Estimates from a network trained on simulations for possibly hypothetical materials (not simulated directly).

[ML-r2SCAN] KHg(NO₃)Br₂ (P6₃/mmc, #194), (202̄1) facet, from the bulk band edges: ionization energy = 6.83 eV